- Mo5Rh2C3 (space group P21/m): ML-r2SCAN 44 component of the elastic stiffness tensor in Voigt notation 147 GPa
- tetragonal Zr5AuGa4 (space group P4/mmm): ML-r2SCAN 44 component of the elastic stiffness tensor in Voigt notation 76 GPa